Estimates for ideal, clean interfaces

We ran surrogate r2SCAN+rVV10 on R-3m Bi2Te3(0001) on R-3m NaErS2(0001) and found that its work of separation W_sep is 0.26 J/m².
We ran surrogate r2SCAN+rVV10 on MgB2(10-11) [P6/mmm] covered by V2AlC(0001) [P6_3/mmc] and found that its work of separation W_sep is 4.06 J/m².
We ran surrogate r2SCAN+rVV10 on Ar(100) [Fm-3m] covered by TlCl(110) [Pm-3m] and found that its work of separation W_sep is 0.11 J/m².
We ran surrogate r2SCAN+rVV10 on HgCdTe2(100) [P-4m2] [zincblende (110)] covered by LaAlO3(110) [Pm-3m] and found that its work of separation W_sep is 0.46 J/m².
We ran surrogate r2SCAN+rVV10 on Ca3V2O8(100) [C2/m] covered by CaCd2Sb2(01-11) [P-3m1] and found that its work of separation W_sep is 0.58 J/m².
When CrO2(101) [P4_2/mnm] covered by Pt2B(10-10) [P6_3/mmc] is calculated with surrogate r2SCAN+rVV10, the work of separation W_sep is 2.28 J/m².
We ran surrogate r2SCAN+rVV10 on Sr(111) bonded to GaN(11−20) (wurtzite type) (remark: this method failed its lab check) and found that its work of separation W_sep is 1.7 J/m².
When Sc5Si3(0001) [P6_3/mcm] covered by V2AlC(0001) [P6_3/mmc] is calculated with surrogate r2SCAN+rVV10, the work of separation W_sep is 3.9 J/m².
We ran surrogate r2SCAN+rVV10 on HfSe2(0001) [P-3m1] covered by BiOF(001) [P4/nmm] and found that its work of separation W_sep is 0.26 J/m².
When Ta6S(10-1) [C2/c] covered by Mo2GaC(0001) [P6_3/mmc] is calculated with surrogate r2SCAN+rVV10, the work of separation W_sep is 4.71 J/m².
We ran surrogate r2SCAN+rVV10 on Im-3m Na(100) on P41212 Ti5Si4(001) and found that its work of separation W_sep is 1.23 J/m².
When Cu3Sn(021) [Pmmn] covered by TiSi2(001) [Cmcm] is calculated with surrogate r2SCAN+rVV10, the work of separation W_sep is 2.29 J/m².
When Pm-3m Cu3Au(111) on Cmce Ga(001) is calculated with surrogate r2SCAN+rVV10, the work of separation W_sep is 2.11 J/m².
When Ho2O2Se(01-11) [P-3m1] covered by Li3PO4(100) [Pnma] is calculated with surrogate r2SCAN+rVV10, the work of separation W_sep is 0.7 J/m².
We ran surrogate r2SCAN+rVV10 on NiAl(110) bonded to CeO2(110) (fluorite type) (remark: this method failed a lab check: a work of adhesion's change between two substrates) and found that its work of separation W_sep is 1.54 J/m².
When R-3m Bi4Se3(0001) on Ccce AuSn4(001) is calculated with surrogate r2SCAN+rVV10, the work of separation W_sep is 0.49 J/m².